Machine-learning estimates, not calculations

ML-HSE06 run on monoclinic ZrO2 [P21/c], complex of As substituting for Zr and a Ca atom occupying a Zr site (remark: shallow levels aren't counted) finished: -1/-3 thermodynamic level (from VBM) = 3.56 eV
ML-r2SCAN run on 4H-SiC, diffusing N interstitials carrying total charge +1 finished: energy barrier for diffusion (excluding formation) = 2.49 eV
ML-predicted HSE06 run on ferroelectric orthorhombic HfO2, Al_Hf-Lu_Hf complex finished: defect-pair binding energy for Al_Hf(-1) + Lu_Hf(-1) → Al_Hf–Lu_Hf(-2) = -0.04 eV